Estimates, from a fitted model

ML-estimated polycrystalline bulk modulus [GPa]:
BeCu4As2 (R-3m, #166): 100
GdCdO3: 130
Ga2Mo2As: 140
Fe0.99S0.06O0.94: 150
TaNb3Fe8: 220
MgNiAsF: 90
CsF2: 19
Ti6GaSiC4 (P6_3/mmc, #194): 170
Nb2RhC: 240
LiSn3AsS5: 31
K4As2Ir3W3O22: 73
Zr0.96Nb0.04: 90
Mn3NFe8: 150
Eu2BiO2: 50
Bi0.4Sc1.6Te3: 42
Nb2SN: 210
P6/mmm Ge0.06Nd2PdSi2.94: 100
LiSc0.99Cr0.01SiO4: 130
C2/m Tb2Al3C2: 110
Al0.4Ga0.6PO4: 35
MgTa2Ti2PbO12: 170
C2K2MnO8Sn2: 48
TiCd2Te4: 24
KTbP4O12: 50